## ordered Cd0.5Zn0.5Te [No. 160], diffusion of interstitial Te, path: the easiest
ML-HSE06 on a learned potential's paths results
diffusion energy barrier: 0.20 eV

## NaBScTaO6 [Pc]
ML-LDA results
estimated energy band gap: 3.60 eV

## RhFe2V5Sr2O18 [No. 2]
ML-r2SCANh results
enthalpy of formation: -2.49 eV/atom

## AlxGa1−xAs (x = 0.4375)/In0.3125Al0.375Ga0.3125P heterostructure grown on In0.75Ga0.25P(110)
ML-HSE06 with spin–orbit coupling results
remark: this method failed a lab check
valence band discontinuity ΔE_v (positive if higher in the first layer): 0.36 eV